Compound; Space group; System; Method; Work function φ [eV]
Ti4CrIrInLa; R3m; (11-20) surface; ML-r2SCAN; 3.77
monoclinic YCo24Tc6Ge3Mo4(100); P2_1/m; -; ML-r2SCAN; 4.36
monoclinic aluminum zirconium niobium nitride AlZr6Nb6N15(001); C2/m; -; ML-r2SCAN; 4.45
orthorhombic neodymium niobium oxide NdNb2O6(012); Pmma; -; ML-r2SCAN; 3.45
Ga2Fe3Zn; P-3m1; (01-11) surface; ML-r2SCAN; 4.30
cubic intermetallic WMn2Be(100); Fm-3m; -; ML-r2SCAN; 4.02
La5Sn2N2; P4/mmm; (102) surface; ML-r2SCAN; 2.52
monoclinic intermetallic ScCrFe(20-1); C2/m; -; ML-r2SCAN; 3.09
hexagonal zirconium selenide Zr3Se(0001); P6_322; -; ML-r2SCAN; 3.96
orthorhombic Sc4GeS3(010); Cmmm; -; ML-r2SCAN; 3.15
rhombohedral intermetallic Zn3Al4(11-23); R-3m; -; ML-r2SCAN; 4.15
monoclinic tungsten tin arsenide WSnAs(31-1); C2/m; -; ML-r2SCAN; 4.55
monoclinic intermetallic PtAl5(101); C2/m; -; ML-r2SCAN; 4.27
cubic intermetallic HfRuRhGa(110); F-43m; -; ML-r2SCAN; 4.36
hexagonal zirconium tantalum carbide ZrTaC2(10-12); P6_3/mmc; -; ML-r2SCAN; 4.03
orthorhombic aluminum titanium germanide Al2Ti3Ge4(010); Pnma; -; ML-r2SCAN; 4.53